crystal & space group & method & remark & result \\
\hline
monoclinic GeMgO$_5$Sn & C2/c & ML-HSE06, on the structure from r2SCANh & - & HSE06 electronic dielectric constant 3.21 \\
trigonal Cs$_3$Nb$_2$O$_8$Pu & P$\bar{3}$m1 & ML-DFT-r2SCAN & - & compression modulus 37.6 GPa \\
SnSb$_2$Te$_4$ (2L) & - & ML-r2SCAN+rVV10 & this method failed a lab check & work of separation 0.326 J/m² \\
BaYBO4 & P21/m & ML-r2SCAN+U, with HSE06's ε∞ & - & static dielectric constant κ 15.1 \\
P63mc GaN(11-20) on F-43m InAs(110) & - & ML-r2SCAN+rVV10 with HSE06 band edges & - & barrier height for holes going from GaN to InAs -1.38 eV \\
tetragonal Cu$_2$O$_4$Ra & P4/mbm & ML-r2SCAN+U & - & compression modulus 59 GPa \\
glassy Ge$_{24}$In$_{11}$Te$_{47}$S$_{18}$ & - & ML-r2SCAN with HSE06's shift & a learned potential made the glass; this method failed a lab check & predicted Tauc gap 0.69 eV \\
rhombohedral Cl$_3$Hf$_6$Ir & R$\bar{3}$c & ML-HSE06+D3 & - & heat of formation -0.91 eV per atom \\